Machine-learning estimates, not calculations

A pair made of zinc-site magnesium and a hydrogen interstitial defect in indium gallium zinc oxide InGaZnO4 (P2/m) (modeled as an ordered alloy) was studied in estimated HSE06 hybrid DFT, where its binding energy Eb for neutral pair from neutral constituents (isolated defects minus complex) equals 0.03 eV.